{"compound": "orthorhombic Fe6Pt2C", "space_group": "Pnnm, orthorhombic", "method": "ML-r2SCAN meta-GGA", "Drude plasma frequency calculated with r2SCAN [eV]": 3.49}
{"compound": "AlIn2Ga3O9", "space_group": "P1", "system": "(101) surface", "method": "ML-r2SCAN meta-GGA", "surface formation energy [J m⁻²]": 1.25}